Estimates for ideal, clean interfaces

At the surrogate r2SCAN+rVV10 level, the MgAg(100) (Pm-3m)/Nb3Te4(10-10) (P63/m) interface shows a work of separation of 1.1 J/m².
At the surrogate r2SCAN+rVV10 level, P41212 Ti5Si4(100) on Pnnm PtGe2(101) shows a work of separation of 3 J/m².
According to surrogate r2SCAN+rVV10, the Cr3Si(100) (Pm-3n)/TmIn3(100) (Pm-3m) interface has a work of separation of 3.3 J/m².
According to surrogate r2SCAN+rVV10, the PdSi(101) (Pnma)/TaGe2(0001) (P6222) interface has a work of separation of 2.5 J/m².
According to surrogate r2SCAN+rVV10, P6/mmm NbAu2(10-10) on P63/mmc Hf(0001) has a work of separation of 5 J/m².
At the surrogate r2SCAN+rVV10 level, Pnnm PtO2(100) on Fm-3m KCl(110) shows a work of separation of 1 J/m².
At the surrogate r2SCAN+rVV10 level, Pt3Sn(111) deposited on LiF(110) (rock salt structure) (remark: this method failed a lab check: a work of adhesion's change between two substrates) shows a work of separation of 0.6 J/m².
At the surrogate r2SCAN+rVV10 level, Fd-3m NdPt2(110) on I4/mmm Na2HgO2(110) (remark: this method failed a lab check: work of separation) shows a work of separation of 2 J/m².
According to surrogate r2SCAN+rVV10, the BiTi8O7(010) (Cmmm)/TaIr3(100) (Pm-3m) interface has a work of separation of 3.6 J/m².
According to surrogate r2SCAN+rVV10, Pm-3n Mo3Ge(110) on Fm-3m Al(110) has a work of separation of 4.7 J/m².
At the surrogate r2SCAN+rVV10 level, the LaNi2(110) (Fd-3m)/W2C(010) (Pbcn) interface shows a work of separation of 3.9 J/m².
According to surrogate r2SCAN+rVV10, the BiTi8O7(010) (Cmmm)/TiAl3(112) (I4/mmm) interface has a work of separation of 1.9 J/m².
At the surrogate r2SCAN+rVV10 level, the Zr5Si3(10-10) (P63/mcm)/ZnSiAs2(110) (I-42d) interface (remark: this method failed a lab check: work of separation) shows a work of separation of 2.7 J/m².
According to surrogate r2SCAN+rVV10, Fm-3m Rh(100) on I-4 ZnGa2Te4(100) (remark: this method failed a lab check: work of separation) has a work of separation of 2.3 J/m².
According to surrogate r2SCAN+rVV10, Be(0001) deposited on NiGe(111) (MnP structure) (remark: this method has passed no lab check, and failed one on pairs that react) has a work of separation of 2.3 J/m².
According to surrogate r2SCAN+rVV10, the YPt3(100) (Pm-3m)/AgScSe2(0001) (P-3m1) interface (remark: this method failed a lab check: work of separation) has a work of separation of 1.6 J/m².